Machine-learning estimates, not calculations

Task: estimate the ML-estimated r²SCAN+rVV10 result for YbIn (110) grown on CaNb2O6 (100) (remark: this method failed a lab check: work of separation).
Answer: interfacial work of separation 1.75 J/m^2

Q: What does ML-estimated r²SCAN+rVV10 give for TaS3 (10-2) grown on LiPd (10-10)?
A: The interfacial work of separation is 1.25 J/m^2.

Task: estimate the ML-estimated r²SCAN+rVV10 result for PdHg (110) grown on Na2S (110) (remark: this method failed a lab check: work of separation).
Answer: interfacial work of separation 0.69 J/m^2

Task: estimate the ML-estimated r²SCAN+rVV10 result for Mo2N (001) grown on W2B (211).
Answer: interfacial work of separation 4.15 J/m^2

Q: What does ML-estimated r²SCAN+rVV10 give for V6C5 (0001) grown on ScS (100)?
A: The interfacial work of separation is 2.03 J/m^2.

Q: What does ML-estimated r²SCAN+rVV10 give for TiO2 (101) (I41/amd) grown on CaPdF6 (01-12)?
A: The interfacial work of separation is 0.62 J/m^2.

Task: estimate the ML-estimated r²SCAN+rVV10 result for Pd3Sn (100) grown on CuAu (110).
Answer: interfacial work of separation 3.17 J/m^2

Task: estimate the ML-estimated r²SCAN+rVV10 result for Ti2O3 (0001) grown on YB12 (111).
Answer: interfacial work of separation 2.87 J/m^2

Q: What does ML-estimated r²SCAN+rVV10 give for Ti3AlN (111) grown on Pt2B (0001)?
A: The interfacial work of separation is 5.28 J/m^2.

Task: estimate the ML-estimated r²SCAN+rVV10 result for Lu (10-10) grown on TiAl (101).
Answer: interfacial work of separation 2.93 J/m^2

Q: What does ML-estimated r²SCAN+rVV10 give for Ag3Sn (100) grown on TaNi2 (001)?
A: The interfacial work of separation is 3.17 J/m^2.

Task: estimate the ML-estimated r²SCAN+rVV10 result for P-3m1 Ni2In3(0001) on P6/mmm BaAg5(0001).
Answer: interfacial work of separation 1.9 J/m^2